Estimates for ideal, clean interfaces

We ran ML-predicted r²SCAN+rVV10 on the cubic FeCo(110)/rhombohedral CaGa2As2(11-20) interface (remark: this method failed a lab check: work of separation) and found that its ideal work of separation is 2.39 J m-2.
We ran ML-predicted r²SCAN+rVV10 on the hexagonal CdS(11-20)/hexagonal CuI(10-10) interface and found that its ideal work of separation is 0.3 J m-2.
We ran ML-predicted r²SCAN+rVV10 on the orthorhombic Pt3Ge2(001)/cubic LiZn(111) interface and found that its ideal work of separation is 2.04 J m-2.
We ran ML-predicted r²SCAN+rVV10 on the tetragonal TaP(103)/orthorhombic Co2Si(101) interface and found that its ideal work of separation is 3.8 J m-2.
We ran ML-predicted r²SCAN+rVV10 on the cubic Pt(111)/hexagonal Pt2Ge(11-21) interface and found that its ideal work of separation is 3.5 J m-2.
When Im-3m Fe(100) on Pm-3m CoGa(111) is calculated with ML-predicted r²SCAN+rVV10, the ideal work of separation is 3.88 J m-2.
We ran ML-predicted r²SCAN+rVV10 on Im-3m Mo(110) on Cmce KO(111) (remark: this method failed a lab check: work of separation) and found that its ideal work of separation is 0.46 J m-2.
When the cubic NaF(100)/monoclinic Lu2Si2O7(010) interface is calculated with ML-predicted r²SCAN+rVV10, the ideal work of separation is 0.98 J m-2.
We ran ML-predicted r²SCAN+rVV10 on the tetragonal CoPt(001)/cubic FeNi3(100) interface and found that its ideal work of separation is 4.94 J m-2.
We ran ML-predicted r²SCAN+rVV10 on the cubic YZn(110)/cubic PbSe(110) interface (remark: this method failed a lab check: work of separation) and found that its ideal work of separation is 1.58 J m-2.
We ran ML-predicted r²SCAN+rVV10 on P2/c ScTaO4(110) on F-43m CdSe(110) and found that its ideal work of separation is 0.46 J m-2.
When the tetragonal ThSiO4(100)/trigonal SnS2(0001) interface is calculated with ML-predicted r²SCAN+rVV10, the ideal work of separation is 0.4 J m-2.